# Approximate values from a learned model for real and hypothetical materials (not simulated directly)

We ran ML-r²SCAN on B12Co20Fe68 amorphous alloy (remark: a learned potential made the glass; the modulus is about 15% above a fully relaxed glass's) and found that its Young's modulus is 161 GPa.
We ran ML-r²SCAN on amorphous Hf72Zr28 oxynitride with 40% N (remark: a learned potential made the glass) and found that its DC dielectric constant is 26.